Machine-learning estimates, not calculations

## Cd (0001)/VSi-terminated V$_3$Si (001) stack
ML-predicted r2SCAN+rVV10 results
remark: this method has passed no lab check, and failed one on pairs that react
interfacial work of separation: 2.07 J/m²

## CrB (010) (Cmcm) deposited on Ba$_2$ZnN$_2$ (001) (I4/mmm)
ML-predicted r2SCAN+rVV10 results
remark: this method failed a lab check: work of separation
interfacial work of separation: 2.4 J/m²

## BaGeO$_3$ (001) (P2$_1$2$_1$2$_1$) deposited on CuI (110) (F$\bar{4}$3m)
ML-predicted r2SCAN+rVV10 results
interfacial work of separation: 0.4 J/m²

## Zr$_2$Se (100) (Pnnm) deposited on PtSi (101) (Pnma)
ML-predicted r2SCAN+rVV10 results
interfacial work of separation: 2.21 J/m²